A fitted model's guesses

With ML-r2SCAN with HSE06 band edges, we obtain for the O_i defect in AgInO2 [No. 194] (at the chemical potential limit most favorable to the defect) (remark: further charges may be stable) a defect formation energy at mid-gap of 1.73 eV.